Approximate values from a learned model for materials that may not exist (not simulated directly)

ML-r2SCAN+rVV10 run on monolayer TiS3 on Cd(10-10) finished: work per unit area to rigidly separate the interface = 0.48 J m⁻²
ML-r2SCAN+rVV10 run on Nb2CS2/1L-SnSe contact finished: work per unit area to rigidly separate the interface = 0.43 J m⁻²
ML-r2SCAN+rVV10 run on nickel ditelluride/1L-SnSe2 contact finished: work per unit area to rigidly separate the interface = 0.32 J m⁻²
ML-r2SCAN+rVV10 run on monolayer MoTe2 on Pb(100) finished: work per unit area to rigidly separate the interface = 0.38 J m⁻²
ML-r2SCAN+rVV10 run on ruthenium dioxide (110)/1L-MoSi2N4 contact finished: work per unit area to rigidly separate the interface = 0.39 J m⁻²
ML-r2SCAN+rVV10 run on osmium(10-10)/1L-ZrSe2 contact finished: work per unit area to rigidly separate the interface = 1.67 J m⁻²
ML-r2SCAN+rVV10 run on monolayer WSSe (Se side down) on Pd(100) finished: work per unit area to rigidly separate the interface = 1.32 J m⁻²
ML-r2SCAN+rVV10 run on titanium(10-11)/1L-BiOI contact finished: work per unit area to rigidly separate the interface = 1.37 J m⁻²
ML-r2SCAN+rVV10 run on Nb2CS2/1L-WSSe (Se side down) contact finished: work per unit area to rigidly separate the interface = 0.36 J m⁻²
ML-r2SCAN+rVV10 run on monolayer WSSe (Se side down) on Cu(100) finished: work per unit area to rigidly separate the interface = 0.83 J m⁻²
ML-r2SCAN+rVV10 run on arsenic(0001)/1L-BiOI contact finished: work per unit area to rigidly separate the interface = 0.23 J m⁻²
ML-r2SCAN+rVV10 run on chromium(100)/1L-HfS2 contact finished: work per unit area to rigidly separate the interface = 3.32 J m⁻²
ML-r2SCAN+rVV10 run on molybdenum(110)/1L-HfS2 contact finished: work per unit area to rigidly separate the interface = 2.07 J m⁻²
ML-r2SCAN+rVV10 run on PdBi2/1L-GeSe contact finished: work per unit area to rigidly separate the interface = 0.45 J m⁻²
ML-r2SCAN+rVV10 run on monolayer WS2 on TiS2 finished: work per unit area to rigidly separate the interface = 0.28 J m⁻²
ML-r2SCAN+rVV10 run on cobalt disilicide (111)/1L-ZrS2 contact finished: work per unit area to rigidly separate the interface = 0.63 J m⁻²
ML-r2SCAN+rVV10 run on ruthenium aluminide (110)/1L-BiOI contact finished: work per unit area to rigidly separate the interface = 0.70 J m⁻²
ML-r2SCAN+rVV10 run on nickel disilicide (110)/1L-α-In2Se3 (tetrahedral indium down) contact finished: work per unit area to rigidly separate the interface = 0.33 J m⁻²
ML-r2SCAN+rVV10 run on hafnium nitride (100)/1L-Bi2Se3 contact finished: work per unit area to rigidly separate the interface = 2.18 J m⁻²
ML-r2SCAN+rVV10 run on monolayer MoSSe (Se side down) on ZrC(100) finished: work per unit area to rigidly separate the interface = 0.54 J m⁻²
ML-r2SCAN+rVV10 run on monolayer HfSe2 on TaC(100) finished: work per unit area to rigidly separate the interface = 0.92 J m⁻²
ML-r2SCAN+rVV10 run on vanadium ditelluride/1L-PtS2 contact finished: work per unit area to rigidly separate the interface = 0.29 J m⁻²
ML-r2SCAN+rVV10 run on aluminum(111)/1L-SnSe contact finished: work per unit area to rigidly separate the interface = 0.61 J m⁻²
ML-r2SCAN+rVV10 run on iridium ditelluride/1L-α-In2Se3 (tetrahedral indium down) contact finished: work per unit area to rigidly separate the interface = 0.28 J m⁻²